Estimates, from a fitted model

Columns: ML-estimated volume per atom [Å³]; ML-estimated melting point T_m [kelvin]; ML-estimated room-temperature thermal conductivity [W/(m K)]
Cs<sub>6</sub>Be<sub>4</sub>C<sub>6</sub>O<sub>19</sub>, 16.18 967 1.6
NaRbSiF<sub>6</sub>, 14.76 791 1.4
Eu<sub>8</sub>RhS<sub>8</sub>, 26.0 1984 1.8
BaB<sub>2</sub>Co<sub>3</sub>, 13.06 1581 5.2
Mg<sub>4</sub>Al<sub>7</sub>, 18.89 962 110
Cu<sub>2</sub>AlP<sub>2</sub>, 15.22 1288 16
GaBS<sub>3</sub>, 19.45 1049 3.5
PbZnTaSe(PSe4)2, 25.8 1032 0.74
NiCd<sub>2</sub>F<sub>6</sub>, 12.64 1309 3.0
Sb<sub>5</sub>NO<sub>10</sub>, 13.72 1230 2.2
RbHf<sub>3</sub>As<sub>2</sub>H<sub>6</sub>F, 14.18 1219 2.1
NaFeH<sub>2</sub>SiS<sub>5</sub>, 18.58 878 1.8
LiCs<sub>2</sub>CoC<sub>6</sub>N<sub>6</sub>, 18.71 720 1.4
TbZnH3SO7, 10.15 981 1.4
Ge2PH3CCl2O3, 16.17 506 1.7
InH3Br2O8, 12.94 558 1.3
Cs<sub>3</sub>Sb<sub>2</sub>Br<sub>6.8</sub>I<sub>2.2</sub>, 40.1 887 0.28
Ca<sub>6</sub>FeC<sub>2</sub>N<sub>7</sub>, 15.00 1502 3.3
O<sub>21</sub>Pb<sub>8</sub>Si<sub>6</sub>Zn, 15.09 1201 1.5
I2<sub>1</sub>2<sub>1</sub>2<sub>1</sub> LuLa<sub>0.35</sub>Y<sub>6.65</sub>S<sub>12</sub>, 23.3 1821 1.7
Pb<sub>3</sub>Ir<sub>7</sub>O<sub>15</sub>, 12.54 1525 5.0
RbLi₃PbO₄, 13.11 1149 1.8
Na<sub>0.8</sub>Li<sub>1.2</sub>Ti<sub>3</sub>O<sub>7</sub>, 11.46 1440 2.5
Rb<sub>0.94</sub>K<sub>0.06</sub>NbO<sub>3</sub>, 14.49 1422 2.6